Estimates, from a fitted model

For each compound: ML-estimated melting temperature T_m [K]; ML-estimated modulus of rigidity [GPa]
intermetallic La₅Sn₃: 1900 27.2
intermetallic InZn: 470 11.2
ZnBi₄P₄S: 830 21.6
NdYI₃Br₃: 1000 8.6
Bi5BrO10 (P21/c): 1000 23.3
CaMg: 990 16.0
intermetallic MgCu₃: 1200 38.5
Cs3BaTeI3Br6: 840 6.2
Mo4Ga20.85S0.15: 920 48.8
intermetallic YbSn₂: 1200 29.6
ClO: 160 4.23
NbGe₃Br₆Cl₅: 460 6.8
HoGaO₃ (holmium gallium oxide): 2100 89
Sn₀.₉Ge₀.₁Se₂: 870 15.0
EuCdSnSe₄ (europium cadmium tin selenide): 1200 16.3
GeTa₃: 2500 81
TcI4 (Pbca): 640 7.6
EuP4O7: 900 21.5
tetragonal Gd₂₆Ir₈Se₉ (gadolinium iridium selenide) (No. 127): 1600 29.2
intermetallic TlCu: 710 17.9
NdAg₃Cl₆ (neodymium silver chloride): 740 8.2
NaH3F4: 330 8.4
intermetallic Hf₂Co: 1500 33.8
Rb2C7Cu2Re6: 1800 54
Si₈Pb: 1200 49.5
Sc₂Al₃STe: 1700 47.5
ClBr: 220 4.62
AlGe₂ (aluminum germanide): 770 36.3
Si2Pt: 1400 70
Ni12As5: 1200 49.4
In₂PdSe₃I: 1000 13.0
Al₂VN₄ (aluminum vanadium nitride): 1800 101